Output of a DFT surrogate for real and hypothetical materials (not simulated directly)

Calculations on the In0.3125Ga0.6875As/In0.5Ga0.5P heterojunction grown on GaAs(001) with ML-HSE06+SOC (remark: this method failed a lab check) yield a conduction-band edge of In0.5Ga0.5P above that of In0.3125Ga0.6875As of 0.5 eV. Calculations on the AlAs0.75P0.25/AlAs0.875P0.125 heterojunction grown on GaAs(001) with ML-HSE06+SOC (remark: this method failed a lab check) yield a conduction-band edge of AlAs0.875P0.125 above that of AlAs0.75P0.25 of 0.1 eV. With ML-HSE06+SOC, we obtain for the Hg0.6875Cd0.3125Te/MgTe heterojunction grown on CdTe(001) (remark: this method failed a lab check) a conduction-band edge of MgTe above that of Hg0.6875Cd0.3125Te of 1.7 eV. With ML-HSE06+SOC, we obtain for the In0.3125Al0.6875N/In0.375Ga0.625N heterojunction grown on AlN(0001) (remark: this method failed a lab check) a conduction-band edge of In0.375Ga0.625N above that of In0.3125Al0.6875N of -0.7 eV. Calculations on the ZnSe0.1875Te0.8125/In0.5Al0.5As heterojunction grown on GaSb(001) with ML-HSE06+SOC (remark: this method failed a lab check) yield a conduction-band edge of In0.5Al0.5As above that of ZnSe0.1875Te0.8125 of -0.7 eV. Calculations on the AlAs0.9375Sb0.0625/In0.0625Al0.9375As heterojunction grown on AlAs(110) with ML-HSE06+SOC (remark: this method failed a lab check) yield a conduction-band edge of In0.0625Al0.9375As above that of AlAs0.9375Sb0.0625 of 0.0 eV. Calculations on the AlSb/In0.25Al0.75As0.3125Sb0.6875 heterojunction grown on GaSb(001) with ML-HSE06+SOC (remark: this method failed a lab check) yield a conduction-band edge of In0.25Al0.75As0.3125Sb0.6875 above that of AlSb of -0.1 eV. With ML-HSE06+SOC, we obtain for ZnSe0.6875Te0.3125/Al0.5Ga0.5As on GaAs(001) (remark: this method failed a lab check) a conduction-band edge of Al0.5Ga0.5As above that of ZnSe0.6875Te0.3125 of 0.3 eV. With ML-HSE06+SOC, we obtain for the Hg0.3125Zn0.375Cd0.3125S/Si0.125Ge0.875 heterojunction grown on GaAs(001) (remark: this method failed a lab check) a conduction-band edge of Si0.125Ge0.875 above that of Hg0.3125Zn0.375Cd0.3125S of 0.6 eV. With ML-HSE06+SOC, we obtain for the In0.1875Ga0.8125Sb/Hg0.125Mg0.875Se heterojunction grown on In0.375Al0.625Sb(001) (remark: this method failed a lab check) a conduction-band edge of Hg0.125Mg0.875Se above that of In0.1875Ga0.8125Sb of 0.2 eV. Calculations on the In0.4375Ga0.5625As0.125P0.875/Al0.5625Ga0.4375As0.375P0.625 heterojunction grown on GaAs(110) with ML-HSE06+SOC (remark: this method failed a lab check) yield a conduction-band edge of Al0.5625Ga0.4375As0.375P0.625 above that of In0.4375Ga0.5625As0.125P0.875 of 0.0 eV. With ML-HSE06+SOC, we obtain for the Al0.875Ga0.125As/Al0.4375Ga0.5625As0.5Sb0.5 heterojunction grown on GaAs0.8125P0.1875(110) (remark: this method failed a lab check) a conduction-band edge of Al0.4375Ga0.5625As0.5Sb0.5 above that of Al0.875Ga0.125As of 0.0 eV. With ML-HSE06+SOC, we obtain for the In0.375Ga0.625As/AlAs0.5Sb0.5 heterojunction grown on GaAs(110) (remark: this method failed a lab check) a conduction-band edge of AlAs0.5Sb0.5 above that of In0.375Ga0.625As of 0.2 eV. Calculations on the AlAs0.5625P0.4375/AlAs0.6875P0.3125 heterojunction grown on GaAs(001) with ML-HSE06+SOC (remark: this method failed a lab check) yield a conduction-band edge of AlAs0.6875P0.3125 above that of AlAs0.5625P0.4375 of 0.1 eV. Calculations on the Al0.875Ga0.125As0.3125P0.6875/AlAs0.875Sb0.125 heterojunction grown on GaAs(001) with ML-HSE06+SOC (remark: this method failed a lab check) yield a conduction-band edge of AlAs0.875Sb0.125 above that of Al0.875Ga0.125As0.3125P0.6875 of 0.2 eV. With ML-HSE06+SOC, we obtain for Si0.46875Ge0.53125/AlAs0.75Sb0.25 on Ge(110) (remark: this method failed a lab check) a conduction-band edge of AlAs0.75Sb0.25 above that of Si0.46875Ge0.53125 of 0.0 eV. With ML-HSE06+SOC, we obtain for In0.0625Ga0.9375P/InP on AlAs0.9375P0.0625(001) (remark: this method failed a lab check) a conduction-band edge of InP above that of In0.0625Ga0.9375P of -0.2 eV. With ML-HSE06+SOC, we obtain for the Hg0.1875Cd0.8125S/In0.5Al0.125Ga0.375As heterojunction grown on InP(001) (remark: this method failed a lab check) a conduction-band edge of In0.5Al0.125Ga0.375As above that of Hg0.1875Cd0.8125S of 0.2 eV. With ML-HSE06+SOC, we obtain for In0.8125Ga0.1875As/In0.125Al0.875As0.5Sb0.5 on InP(001) (remark: this method failed a lab check) a conduction-band edge of In0.125Al0.875As0.5Sb0.5 above that of In0.8125Ga0.1875As of 1.1 eV. With ML-HSE06+SOC, we obtain for the Al0.6875Ga0.3125P0.0625Sb0.9375/In0.25Al0.1875Ga0.5625As0.5Sb0.5 heterojunction grown on GaSb(110) (remark: this method failed a lab check) a conduction-band edge of In0.25Al0.1875Ga0.5625As0.5Sb0.5 above that of Al0.6875Ga0.3125P0.0625Sb0.9375 of -0.9 eV. Calculations on the In0.3125Ga0.6875Sb/Al0.25Ga0.75As heterojunction grown on GaAs(001) with ML-HSE06+SOC (remark: this method failed a lab check) yield a conduction-band edge of Al0.25Ga0.75As above that of In0.3125Ga0.6875Sb of 0.2 eV. Calculations on Al0.9375Ga0.0625As/Zn0.625Cd0.375S0.5625Se0.4375 on Ge(110) with ML-HSE06+SOC (remark: this method failed a lab check) yield a conduction-band edge of Zn0.625Cd0.375S0.5625Se0.4375 above that of Al0.9375Ga0.0625As of -0.5 eV. With ML-HSE06+SOC, we obtain for the In0.25Ga0.75As/Zn0.0625Mg0.9375Se heterojunction grown on AlAs0.375Sb0.625(001) (remark: this method failed a lab check) a conduction-band edge of Zn0.0625Mg0.9375Se above that of In0.25Ga0.75As of 1.0 eV. With ML-HSE06+SOC, we obtain for the In0.5Ga0.5P/Al0.75Ga0.25As0.875P0.125 heterojunction grown on GaAs(001) (remark: this method failed a lab check) a conduction-band edge of Al0.75Ga0.25As0.875P0.125 above that of In0.5Ga0.5P of 0.0 eV. With ML-HSE06+SOC, we obtain for the CdS0.0625Se0.9375/GaSb heterojunction grown on InP(001) (remark: this method failed a lab check) a conduction-band edge of GaSb above that of CdS0.0625Se0.9375 of 0.9 eV. Calculations on the In0.625Al0.375As/In0.5Al0.25Ga0.25Sb heterojunction grown on AlSb(001) with ML-HSE06+SOC (remark: this method failed a lab check) yield a conduction-band edge of In0.5Al0.25Ga0.25Sb above that of In0.625Al0.375As of 0.6 eV. Calculations on the AlAs0.875Sb0.125/AlP heterojunction grown on GaAs(110) with ML-HSE06+SOC (remark: this method failed a lab check) yield a conduction-band edge of AlP above that of AlAs0.875Sb0.125 of -0.2 eV. With ML-HSE06+SOC, we obtain for the Si0.3125Ge0.6875/Cd0.0625Mg0.9375S heterojunction grown on GaAs(001) (remark: this method failed a lab check) a conduction-band edge of Cd0.0625Mg0.9375S above that of Si0.3125Ge0.6875 of 0.4 eV. With ML-HSE06+SOC, we obtain for the In0.0625Al0.9375As/Al0.4375Ga0.5625As0.3125P0.6875 heterojunction grown on GaAs(001) (remark: this method failed a lab check) a conduction-band edge of Al0.4375Ga0.5625As0.3125P0.6875 above that of In0.0625Al0.9375As of -0.1 eV. With ML-HSE06+SOC, we obtain for the AlP0.0625Sb0.9375/Al0.25Ga0.75As0.25Sb0.75 heterojunction grown on GaSb(001) (remark: this method failed a lab check) a conduction-band edge of Al0.25Ga0.75As0.25Sb0.75 above that of AlP0.0625Sb0.9375 of -0.5 eV. Calculations on the Hg0.375Cd0.625S0.0625Se0.9375/Si heterojunction grown on Si0.75Ge0.25(001) with ML-HSE06+SOC (remark: this method failed a lab check) yield a conduction-band edge of Si above that of Hg0.375Cd0.625S0.0625Se0.9375 of 0.5 eV. With ML-HSE06+SOC, we obtain for the GaSb/In0.0625Ga0.9375Sb heterojunction grown on In0.1875Al0.8125Sb(001) (remark: this method failed a lab check) a conduction-band edge of In0.0625Ga0.9375Sb above that of GaSb of 0.0 eV.